Values estimated by a neural network for real and hypothetical materials

ML-r²SCAN+rVV10 run on strontium-antimony-selenium glass (20 at.% Sr, 19 at.% Sb and 61 at.% Se) (remark: a learned potential made the glass) finished: density (d) = 4.95 g/cm3
ML-r²SCAN+rVV10 run on Pm-3m Sc3InN(100) on C2/m NbSb2(001) (remark: this method failed a lab check) finished: work per unit area to separate the interface into two free surfaces = 2.81 J/m^2
ML-DFT-r2SCAN run on Ta₂₆.₉Sr₄.₅Mg₃.₁O₄₆.₅N₁₉ glass (remark: a learned potential made the glass) finished: predicted bandgap with tail states = 2.70 eV
ML-r²SCAN+rVV10 with HSE06 band edges run on cubic Laves phase PrPt₂(100)/tetragonal Cu₂CdGeSe₄(001) interface (remark: this method failed a lab check; 4f levels left out) finished: n-type SBH = 0.27 eV